Machine-learning estimates, not calculations

- NaCl(100) [Fm-3m] on MoS<sub>2</sub>(0001) [P6<sub>3</sub>/mmc]: ML-estimated r2SCAN+rVV10 work of separation 0.26 J/m²
- Gd<sub>2</sub>BiO<sub>2</sub>(103) [I4/mmm] on Li<sub>2</sub>PdO<sub>2</sub>(001) [Immm]: ML-estimated r2SCAN+rVV10 (remark: this method failed a lab check: work of separation) work of separation 1.07 J/m²
- InGaN<sub>2</sub>(100) [Pmc2<sub>1</sub>] [wurtzite (11-20)] on B<sub>6</sub>P(01-12) [R-3m]: ML-estimated r2SCAN+rVV10 work of separation 3.53 J/m²
- Ir(111) on MgWO4(−111) (wolframite structure): ML-estimated r2SCAN+rVV10 (remark: this method failed a lab check: a work of adhesion's change between two substrates) work of separation 1.08 J/m²